Rough figures, taken from calculations and perturbed at random

With approximate HSE06 hybrid DFT, we obtain for a Ti_Al-Hᵢ pair in aluminium nitride a binding energy Eb for Fermi level in the middle of the gap (isolated defects minus complex) of 0.3 eV.

With approximate HSE06 hybrid DFT, we obtain for a C_O-V_O pair in polar orthorhombic hafnium dioxide [#29] a binding energy Eb for (C_O-V_O)[+2] from C_O[0] + V_O[+2] (isolated defects minus complex) of 0.9 eV.

Calculations on a N_O-Sn_Ga pair in monoclinic gallia with approximate HSE06 hybrid DFT yield a binding energy Eb for neutral defects (isolated defects minus complex) of 2.3 eV.

With approximate HSE06 hybrid DFT, we obtain for a B_Si-Cuᵢ pair in alpha-quartz silicon dioxide [#154] a binding energy Eb for (B_Si-Cuᵢ)[0] from B_Si[-1] + Cuᵢ[+1] (isolated defects minus complex) of 1.72 eV.

Calculations on a Sb_Si-Oᵢ pair in zinc-blende Si₀.₅Ge₀.₅ (an ordered alloy) with approximate HSE06 hybrid DFT yield a binding energy Eb for Fermi level in the middle of the gap (isolated defects minus complex) of -0.11 eV.

Calculations on a Be_Ga-Ga_Sb pair in gallium(III) antimonide with approximate HSE06 hybrid DFT yield a binding energy Eb for Fermi level in the middle of the gap (isolated defects minus complex) of -0.08 eV.

With approximate HSE06 hybrid DFT, we obtain for Ti on Mg's site next to a vacancy of O in MgO [Fm-3m] a binding energy Eb for (Ti_Mg-V_O)[+1] from Ti_Mg[+1] + V_O[0] (isolated defects minus complex) of 0.21 eV.

Calculations on a Si_Ge-Hᵢ pair in germanium with approximate HSE06 hybrid DFT yield a binding energy Eb for Fermi level in the middle of the gap (isolated defects minus complex) of -0.12 eV.

Calculations on a Cl_O-Na_Zn pair in zinc(II) oxide with approximate HSE06 hybrid DFT (remark: a level of Na_Zn may be missing) yield a binding energy Eb for neutral defects (isolated defects minus complex) of 3.7 eV.

Calculations on a C_Si-Niᵢ pair in elemental silicon with approximate HSE06 hybrid DFT yield a binding energy Eb for Fermi level at the valence band maximum (isolated defects minus complex) of 0.17 eV.

Calculations on a C_O-Nb_Zr pair in m-zirconium oxide with approximate HSE06 hybrid DFT (remark: C_O–Nb_Zr(+7) may not be converged; C_O(+6) may not be converged) yield a binding energy Eb for (C_O-Nb_Zr)[+7] from C_O[+6] + Nb_Zr[+1] (isolated defects minus complex) of -0.81 eV.

Calculations on a C_Ga-Si_Ga pair in gallium(III) nitride with approximate HSE06 hybrid DFT yield a binding energy Eb for neutral defects (isolated defects minus complex) of 1.2 eV.

With approximate HSE06 hybrid DFT, we obtain for La on Hf's site next to Y on Hf's site in HfSiO4 [I41/amd] a binding energy Eb for (La_Hf-Y_Hf)[0] from La_Hf[+1] + Y_Hf[-1] (isolated defects minus complex) of 0.07 eV.

Calculations on a Sr_La-Zr_La pair in A-lanthanum(III) oxide with approximate HSE06 hybrid DFT yield a binding energy Eb for (Sr_La-Zr_La)[0] from Sr_La[-1] + Zr_La[+1] (isolated defects minus complex) of -0.01 eV.

With approximate HSE06 hybrid DFT, we obtain for a V_Cu-Hᵢ pair in dicopper oxide [#224] (remark: the host may rearrange around v_Cu(0)) a binding energy Eb for neutral defects (isolated defects minus complex) of 2.88 eV.

With approximate HSE06 hybrid DFT, we obtain for an O_C-Hᵢ pair in zinc-blende carborundum a binding energy Eb for (O_C-Hᵢ)[+3] from O_C[+2] + Hᵢ[+1] (isolated defects minus complex) of -0.63 eV.